YAsS3 (space group Pnma) | ML-r2SCAN shifted to the HSE06 gap | birefringence at 589 nm 0.38
SnK3OF5 (space group Cm) | ML-r2SCAN shifted to the HSE06 gap | birefringence at 589 nm 0.041
RbCo2F6 (space group Imma) | ML-r2SCAN+U shifted to the HSE06 gap | birefringence at 589 nm 0.233
TiIn2KBr6 (space group P-1) | ML-r2SCAN+U+rVV10 shifted to the HSE06 gap | birefringence at 589 nm 0.080
C4H3CuI2Se2 (space group P21/c) | ML-r2SCAN+rVV10 shifted to the HSE06 gap | birefringence at 589 nm 0.58
TlNaC2S4 (space group C2) | ML-r2SCAN+rVV10 shifted to the HSE06 gap | birefringence at 589 nm 0.57
Li8OBr3Cl3 (space group C2/c) | ML-r2SCAN+rVV10 shifted to the HSE06 gap | birefringence at 589 nm 0.0055
MnCs2F5 (space group P4/mmm) | ML-r2SCAN+U shifted to the HSE06 gap | birefringence at 589 nm 0.048
BiLiS2 (space group R-3m) | ML-r2SCAN shifted to the HSE06 gap | birefringence at 589 nm 0.30
GeF2 (space group C2/c) | ML-r2SCAN+rVV10 shifted to the HSE06 gap | birefringence at 589 nm 0.084
SrP3 (space group C2/m) | ML-r2SCAN shifted to the HSE06 gap | birefringence at 589 nm 0.48
Ce6La6Ca8Sr2O31 (space group P-1) | ML-r2SCAN shifted to the HSE06 gap | birefringence at 589 nm 0.028